Estimated by a model fitted to DFT

formula; functional; remark; W_sep [J m⁻²]
Ni3P(110) [I-4] on PtSb(10-11) [P6_3/mmc]; ML-predicted r2SCAN+rVV10; -; 2.34
P42/mnm CoGa3(001) on P4/nmm SmSF(001); ML-predicted r2SCAN+rVV10; this method failed a lab check: work of separation; 1.28
P213 RhSi(110) on Fm-3m Ca(100); ML-predicted r2SCAN+rVV10; -; 2.37
La4Ti3O12(10-14) [R-3] on Cu2CdSnS4(001) [I-42m]; ML-predicted r2SCAN+rVV10; -; 0.73
CuNbO3(110) [C2/m] on AlTaO4(010) [Pbcn]; ML-predicted r2SCAN+rVV10; -; 1.6
I4/mmm TiH2(112) on R-3m CaCN2(01-12); ML-predicted r2SCAN+rVV10; this method failed a lab check: work of separation; 1.14
Cr(110) on β-YF3-type YF3(001); ML-predicted r2SCAN+rVV10; this method failed a lab check: a work of adhesion's change between two substrates; 0.94
RbN3(100) [I4/mcm] on Ba2TiO4(001) [P2_1/c]; ML-predicted r2SCAN+rVV10; -; 0.57
LaVO4(001) [P2_1/c] on OsSi(110) [P2_13]; ML-predicted r2SCAN+rVV10; -; 1.16
Ir(110) [Fm-3m] on BiPO4(10-10) [P3_121]; ML-predicted r2SCAN+rVV10; this method failed a lab check: work of separation; 1.58
ErSb(100) [Fm-3m] on YCuS2(100) [Pnma]; ML-predicted r2SCAN+rVV10; this method failed a lab check: work of separation; 0.62
Cu6Sn5(110) [C2/c] on Sr2Si(001) [Pnma]; ML-predicted r2SCAN+rVV10; this method failed a lab check: work of separation; 1.61
TiRe(111) [Pm-3m] on Co2MnSi(111) [Fm-3m]; ML-predicted r2SCAN+rVV10; -; 4.88
SrTl(111) [Pm-3m] on TiGa3(101) [I4/mmm]; ML-predicted r2SCAN+rVV10; -; 1.9
P6/mmm YGa2(0001) on P63/mcm Y5Si3(0001); ML-predicted r2SCAN+rVV10; -; 2.24
Re(0001) [P6_3/mmc] on CuSbS2(001) [Pnma]; ML-predicted r2SCAN+rVV10; this method failed a lab check: work of separation; 2.46
Ta2C(0001) [P-3m1] on Ta(110) [Im-3m]; ML-predicted r2SCAN+rVV10; -; 5.83
TiTc(100) [Pm-3m] on TiSi(110) [Pnma]; ML-predicted r2SCAN+rVV10; -; 4.86
Ta2Ni(110) [I4/mcm] on CuS(0001) [P6_3/mmc]; ML-predicted r2SCAN+rVV10; -; 4.4
Ti3O(10-11) [P-31c] on MgBe2N2(0001) [P-3m1]; ML-predicted r2SCAN+rVV10; this method failed a lab check: work of separation; 1.91
HfN(100) [Fm-3m] on Ru7B3(11-20) [P6_3mc]; ML-predicted r2SCAN+rVV10; -; 4.34
YSi2(101) [I4_1/amd] on Tc(0001) [P6_3/mmc]; ML-predicted r2SCAN+rVV10; -; 3.8
Fddd RuGa2(010) on I-4 ZnAl2Te4(100); ML-predicted r2SCAN+rVV10; -; 0.92
P4/mmm MnPt(110) on Cmce CoGe2(201); ML-predicted r2SCAN+rVV10; -; 2.98